## NbVS3 (P-3c1)
ML-r2SCAN+rVV10 results
predicted band gap: 0.00 eV

## crystalline V3ReC4 gate electrode on a-Al2O3
ML-DFT-r2SCAN results
remark: a learned potential made the glass; this method failed a lab check
effective work function: 4.34 eV

## CuMgAlTe3 (Cm)
ML-r2SCAN+rVV10 results
mean lattice thermal conductivity with one isotope of each element at 300 K by the Boltzmann equation in r2SCAN: 8.1 W/(m K)

## PtSe2 monolayer/Ga(010)
ML-r2SCAN+rVV10 results
unrelaxed work of separation: 0.87 J/m²

## SrTi3V4O17 (Cmcm)
ML-DFT-HSE06 results
electronic permittivity: 4.26

## Ag(111) [Fm-3m]/AlGaAs2(112) [P-4m2] [zincblende (110)]
ML-r2SCAN+rVV10 results
remark: this method failed a lab check
work of separation: 1.15 J/m²

## Zn(PO3)(OH) (Cc)
ML-r2SCAN+rVV10 results
remark: without LO-TO splitting
highest zone-center phonon: 3600 cm-1

## CsCuThS3 (Cmcm)
ML-DFT-r2SCAN results
electronic permittivity: 5.07

## Pm-3m VTc(110) on P63/mmc GaSe(0001)
ML-r2SCAN+rVV10 with HSE06 band edges results
remark: this method failed a lab check
electron barrier: 0.67 eV

## MnNiSnPt (20-1) surface (P1)
ML-DFT-r2SCAN results
work function: 4.42 eV

## Sr5Si2P6 (011) surface (Immm), from the bulk band edges
ML-DFT-HSE06 results
ionization potential: 3.28 eV

## Sr2RhGa6 (Cmmm)
ML-DFT-r2SCAN results
formation energy: -0.50 eV/atom